monoclinic SrBO2(OH) (P21/c)
functional: ML-r2SCAN shifted to the HSE06 gap
photon energy hν at the 10 per micron onset of direct absorption: 7.99 eV

monoclinic Hf2O3(CO3) (C2/m)
functional: ML-r2SCAN+rVV10
estimated minimum direct band gap: 4.63 eV

Ti5Te4 on 6H-SiC(000-1)
functional: ML-r2SCAN with HSE06 band edges
remark: this method failed a lab check
hole injection barrier: 1.83 eV

rhombohedral Ta2Nb4N3O6 (R3m)
functional: ML-r2SCAN
ρλ along the most favorable axis: 26.4 ×10⁻¹⁶ Ω m²

orthorhombic CuGe2O2F7 (Pnna)
functional: ML-r2SCAN+rVV10
pressure derivative of the band gap: 6 meV/GPa

rhombohedral Ca3Lu2 (R-3m)
functional: ML-r2SCAN
product of electrical resistivity ρ and carrier mean free path λ: 39.0 ×10⁻¹⁶ Ω m²

rhombohedral CuSbP2Te6 (R-3)
functional: ML-r2SCAN+rVV10 shifted to the HSE06 gap
index of refraction along c at a wavelength of 589 nm: 4.37

cubic carbon (100) deposited on cubic boron arsenide (110)
functional: ML-r2SCAN+rVV10
minimum interfacial distance: 1.60 Å